Formula & Method & Remark & Metal gate effective work function [eV] \\
\hline
Ru3Pb on amorphous ZrO2 & ML-r²SCAN & a learned potential made the glass; this method failed a lab check & 4.35 \\